Learned estimates of DFT results for real and hypothetical materials.

Sn<sub>2</sub>Te<sub>3</sub>O<sub>8</sub> [#63], absolute temperature 300 K
functional: ML-r2SCAN
median phonon group velocity (heat-carrying modes): 1.75 km/s

tetragonal Ag₂MgSiTe₄ [I-42m, #121], Zn_Si defect
functional: ML-r2SCAN+rVV10, against HSE06's band edges
depth of the defect's deepest level from the nearer band edge: 0.410 eV

Ca<sub>2</sub>La<sub>3</sub>Si<sub>3</sub>O<sub>12</sub>F [#129], absolute temperature 300 K
functional: ML-r2SCAN
thermal diffusivity due to phonons: 0.87 mm²/s

Y<sub>2</sub>Ir<sub>2</sub>In<sub>3</sub> [#12]
functional: ML-r2SCAN
lowest plasmon frequency: 13.4 eV

NaZr<sub>4</sub>(CN<sub>2</sub>)<sub>2</sub>N<sub>4</sub> [#187]
functional: ML-r2SCAN
absorptive part of the interband relative permittivity at 1.25 eV: 1.85

Ba35Cd5Te8Se28S4 [I4]
functional: ML-r2SCAN+rVV10
m<sub>h</sub>* (∥ c): 1.56 m0

DyYAs<sub>2</sub> [#166]
functional: ML-r2SCAN+rVV10
second-order elastic constant C<sub>12</sub>: 39 GPa

Sc<sub>4</sub>AlHg<sub>2</sub>Co [#187]
functional: ML-r2SCAN
lowest Drude plasma frequency: 1.98 eV

CsCuHfS<sub>3</sub> [#47]
functional: ML-r2SCAN
gap to the next-higher conduction band: 0.12 eV

MoMn<sub>2</sub>GaN [#73]
functional: ML-r2SCAN
B/G: 2.01

SrMgMnF6 [P312], at 300 K
functional: ML-r2SCAN+U
phonon frequency below which 50% of the heat is carried: 54.1 cm-1

SrCa<sub>3</sub>Ge<sub>2</sub> [#26], manganese substituting for calcium (Mn<sub>Ca</sub>), in the growth environment that most promotes this defect
functional: ML-r2SCAN with HSE06 band edges
remark: further charges may be stable
formation energy E<sub>f</sub> of the defect with charge 0 for a Fermi level at the top of the valence band: 0.71 eV

WSi [#129]
functional: ML-r2SCAN
second-order elastic constant C<sub>13</sub>: 158 GPa

Tl<sub>3</sub>Ba<sub>2</sub>SnF<sub>9</sub> [#164]
functional: ML-r2SCAN
electron eff. mass (ab plane): 0.78 m0

yttrium tantalate [#15], oxygen vacancy (V<sub>O</sub>), in the growth environment that most promotes this defect
functional: ML-r2SCAN with HSE06 band edges
remark: further charges may be stable
formation energy E<sub>f</sub> of the defect with charge +2 for a Fermi level at the top of the valence band: -5.76 eV

C<sub>14</sub>H<sub>14</sub>O<sub>2</sub> [#24]
functional: ML-r2SCAN+rVV10
D<sub>calc</sub>: 1.36 g/cc

DyMn<sub>2</sub>ZnAs<sub>2</sub>Pt<sub>3</sub> [#65]
functional: ML-r2SCAN
second-order elastic constant C<sub>44</sub>: 34.9 GPa

SrRuAsN [P4/nmm]
functional: ML-r2SCAN
D<sub>calc</sub>: 6.56 g/cc

La<sub>5</sub>O<sub>4</sub>(TeO<sub>3</sub>)<sub>2</sub>Cl<sub>3</sub> [#12]
functional: ML-r2SCAN
Young's modulus: 58 GPa

CaLa2H8 [Immm]
functional: ML-r2SCAN
predicted band gap with SOC: 1.50 eV

ZrZnGa<sub>4</sub> [#47]
functional: ML-r2SCAN
unscreened Drude plasma energy: 5.70 eV

Cs<sub>2</sub>La<sub>21</sub>Y<sub>7</sub>Pa<sub>2</sub>S<sub>47</sub> [#162], absolute temperature 300 K
functional: ML-r2SCAN
median mean free path of heat-carrying phonons: 32.8 nm

KMoO2(PO4) [Fddd], at 300 K
functional: ML-r2SCAN+U
κ<sub>lat</sub> (c axis): 1.02 W m-1 K-1

BaZnNF [#160]
functional: ML-r2SCAN
electronic polarisability: 8.7 Å³ per formula unit

NaBaZrSbO6 [F-43m]
functional: ML-r2SCAN
mean atomic volume: 13.3 A^3/atom

BiSnF7 [P21]
functional: ML-r2SCAN shifted to the HSE06 gap + spin-orbit coupling
predicted onset–gap separation (E<sub>onset</sub> − E<sub>gap</sub>): 0.205 eV

spinel ZnCr<sub>2</sub>O<sub>4</sub>(100)/marcasite-type OsSb<sub>2</sub>(110)
functional: ML-r2SCAN+rVV10
interfacial dipole energy: 1.14 eV

Ti<sub>3</sub>Cr<sub>3</sub>Au<sub>2</sub> [#155]
functional: ML-r2SCAN
absorptive part of the interband relative permittivity at 3 eV: 15.7

Mn6FeRh [P4/mmm]
functional: ML-r2SCAN
minimum principal-axis bare plasma energy ħω_p,min: 2.92 eV

Nb<sub>2</sub>O<sub>5</sub>/Sc<sub>2</sub>O<sub>3</sub>-doped HfO<sub>2</sub> glass (5.4 mol% Nb<sub>2</sub>O<sub>5</sub> and 2.7 mol% Sc<sub>2</sub>O<sub>3</sub>)
functional: ML-r2SCAN+rVV10
remark: a learned potential made the glass
average cation coordination number: 6.39

trigonal Ti<sub>6</sub>O(0001)/tetragonal GeO<sub>2</sub>(100)
functional: ML-r2SCAN+rVV10
interfacial dipole energy: -1.14 eV

Bi3Te2Se [P-3m1]
functional: ML-r2SCAN+rVV10
colour parameter L*: 84.0